Q: What does ML-HSE06 give for BaTi2O5 [Pnma]?
A: The estimated energy gap is 4.63 eV.

Task: estimate the ML-HSE06 result for BaZnCl$_4$ [I4$_1$/a, #88].
Answer: estimated energy gap 6.17 eV

Task: estimate the ML-r²SCAN result for TiNb$_2$Sn(10$\bar{1}$3) surface [P6mm, #183].
Answer: electron work function 3.92 eV

Q: What does ML-r²SCAN give for Ca$_3$PdAs$_2$ [Pnma, #62] (calculated at 300 K)?
A: The isotope-pure lattice thermal conductivity (LTC) is 1.57 W/m-K.

Q: What does ML-r²SCAN+rVV10 with HSE06 band edges give for Cu$_3$Au(111) in contact with Sn-terminated SrSnO$_3$(010)?
A: The φ$_{Bn}$ is 1.11 eV.

Q: What does ML-HSE06 give for BaCo$_{12}$O$_{19}$ [P6$_3$/mmc, #194]?
A: The estimated energy gap is 3.08 eV.

Q: What does ML-r²SCAN+rVV10 give for cubic C(110) on monoclinic Al$_2$O$_3$(100) (remark: this method failed a lab check)?
A: The ideal work of separation (W$_{sep}$) is 0.67 J/m2.

Q: What does an ML model of a dielectric-dependent hybrid+SOC give for a Ba$_{0.5}$Sr$_{0.5}$HfO$_3$/Ba$_{0.5}$Ca$_{0.5}$ZrO$_3$ heterostructure, coherently strained to (001)-oriented La$_{0.5}$Y$_{0.5}$ScO$_3$ (remark: this method failed a lab check)?
A: The VBM of Ba$_{0.5}$Sr$_{0.5}$HfO$_3$ relative to Ba$_{0.5}$Ca$_{0.5}$ZrO$_3$ is 0.02 eV.

Q: What does ML-r²SCAN+rVV10 give for a-Te-Ti-Se (12 at.% Ti and 10 at.% Se, balance Te) (remark: a learned potential made the glass)?
A: The E-modulus is 20.9 GPa.

Q: What does ML-r²SCAN give for Zr$_3$TePN [C2/m, #12]?
A: The formation enthalpy is -1.43 eV atom⁻¹.

Task: estimate the ML-HSE06 result for Ba$_2$V$_2$O$_7$(001) surface [P$\bar{1}$, #2] (from the bulk band edges).
Answer: IP 7.37 eV

Task: estimate the ML-r²SCAN+rVV10 result for a-B-Ta-Na-O (cation ratio B:Ta:Na = 87:10:3) (remark: a learned potential made the glass).
Answer: per-atom formation energy -2.60 eV atom⁻¹